1. 1L-Bi2Te3 in contact with NbSe2: ML-r2SCAN+rVV10 with HSE06 band edges (remark: this method failed a lab check) electron barrier 0.37 eV
2. 1L-SnO in contact with VS2: ML-r2SCAN+rVV10 with HSE06 band edges (remark: this method failed a lab check) electron barrier 2.99 eV